Estimates, from a fitted model

Each compound, then its ML-estimated fundamental gap [eV]
Cu2Ag0.05Mn0.98Sn0.99Se4: 1.2
NaBiSn2O4: 1.8
Ba3Bi2Te0.9V0.1O9: 2.3
Br6 K2 S1: 2.1
LiH2I3O9: 4.2
AgCrZrSe4: 0.74
K4Li3Ga3Te8: 2.0
Ge3 La6 O17 Rb4 [Cc]: 5.0